Machine-learning estimates, not calculations

HfO2 (P21/c), interstitial Co in the +3 charge state, monoclinic
functional: ML-predicted HSE06
diffusion barrier: 3.54 eV